| crystal | space group | system | theory | remark | result |
|---|---|---|---|---|---|
| crystalline MoRhN2 on amorphous Al2O3 | - | - | ML-r²SCAN | a learned potential made the glass; this method failed a lab check | effective work function 4.1 eV |
| AlNbO4 | C2/m | (001) surface | ML-r²SCAN | - | ionization energy 7.2 eV |
| amorphous Ge-Mo-Te-Se (33 at.% Mo, 18 at.% Te and 16 at.% Se, balance Ge) | - | - | ML-r²SCAN | a learned potential made the glass | static dielectric constant 19 |
| In0.3125Al0.6875As0.75P0.25/InAlAs (50% In) heterojunction, coherently strained to (001)-oriented GaAs | - | - | ML-HSE06+SOC | this method failed a lab check | hole barrier from the first layer into the second -0.3 eV |
| N11 Sc9 Zr2 | R3m, No. 160 | - | ML-r²SCAN | - | predicted band gap 0.0 eV |
| B9 Rb4 S9 | P-1, No. 2 | - | ML-r²SCAN | - | bulk modulus 13 GPa |
| HfOs on an AlSb(110) substrate | - | - | ML-r²SCAN | - | interface energy 1.0 J/m² |
| Hf5Rh4Zn | P4/mmm | - | ML-r²SCAN | - | plasma frequency 4.7 eV |
| Nb6 Pd16 Si7 | Fm-3m, No. 225 | - | ML-r²SCAN | - | shear modulus 78 GPa |
| Mg3Cu2O5 | Immm | (011) surface, from the bulk band edges | ML-r²SCAN | - | ionization energy 4.4 eV |
| Ca1 Mo1 O6 Pb1 Sr1 | P3, No. 143 | - | ML-r²SCAN | - | predicted band gap 2.3 eV |
| P-31c Ti6O(10-10) on Pm-3m MgPd(110) | - | - | ML-r²SCAN+rVV10 | this method failed a lab check | work of separation 2.9 J/m² |
| amorphous Al-Si-Ta-O (cation ratio Al:Si:Ta = 72:22:6) | - | - | ML-r²SCAN+rVV10 | a learned potential made the glass | formation energy -3.1 eV/atom |
| Co1 O14 Se2 Tb2 Te2 | P-1, No. 2 | at a temperature of 300 K | ML-r²SCAN+U | - | isotopically pure lattice thermal conductivity 1.7 W/(m K) |
| Ga1 Gd1 In1 P4 Sm1 | P3m1, No. 156 | - | ML-r²SCAN | - | plasma energy in r2SCAN 1.2 eV |
| Fm-3m Pd(111) on P3121 Te(10-10) | - | - | ML-r²SCAN+rVV10 with HSE06 band edges | this method failed a lab check | electron barrier 0.3 eV |
| Y2AuIn16 | R3m | - | ML-r²SCAN | - | shear modulus 12 GPa |
| P-6m2 InSe(0001)/R-3 ScCl3(0001) heterojunction | - | - | ML-r²SCAN+rVV10 with HSE06 band edges | - | valence offset (film less substrate) 3.4 eV |
| Os on an a-ZrO2 substrate | - | - | ML-r²SCAN | a learned potential made the glass | unrelaxed work of separation 2.3 J/m² |
| C13 La8 P2 Se3 | I4mm, No. 107 | (112) facet | ML-RPBE | - | adsorption energy of N by RPBE -0.2 eV |
| Mg2 Pb1 Pt3 Y3 | Amm2, No. 38 | - | ML-r²SCAN | - | plasma frequency 3.5 eV |
| P6_3/mmc Ti(0001) on top of Cmcm CaPtO3(001) | - | - | ML-r²SCAN+rVV10 | this method failed a lab check | work of separation 6.5 J/m² |
| BeIn2Te3S | P1 | - | ML-r²SCAN+rVV10 | - | hole mass 0.5 m_e |
| P6/mmm La10Si8O3(10-10) on top of P-3m1 BaMg2Sb2(0001) | - | - | ML-r²SCAN+rVV10 | this method failed a lab check | work of separation 1.2 J/m² |
| amorphous Mg-La-Si-O (cation ratio Mg:La:Si = 67:26:7) | - | - | ML-r²SCAN+rVV10 | a learned potential made the glass | density 4.2 g/cm³ |
| IrTa on an a-Al2O3 substrate | - | - | ML-r²SCAN | a learned potential made the glass; this method failed a lab check | effective work function 4.1 eV |
| LiGdP4O12 | C2/c | - | ML-r²SCAN | - | static permittivity 6.3 |
| Pt1 Ta6 W5 | Immm, No. 71 | - | ML-r²SCAN | - | plasma frequency 4.7 eV |
| B2 Ba1 Ga6 Mn3 S16 | P-1, No. 2 | - | ML-r²SCAN | - | bulk modulus 45 GPa |
| Fm-3m KCl(100)/Cmcm InPO4(010) heterojunction | - | - | ML-r²SCAN+rVV10 with HSE06 band edges | - | valence offset (film less substrate) 1.2 eV |
| AlGeSe3 | C2/m | Al vacancy, in the growth that favours it most | ML-r²SCAN+rVV10 with HSE06 band edges | further charges may be stable | formation energy with Fermi level in mid gap 1.2 eV |
| Ta(110) deposited on W5Si3-structured Mo5Si3(101) | - | - | ML-r²SCAN+rVV10 | this method failed a lab check | work of separation 4.9 J/m² |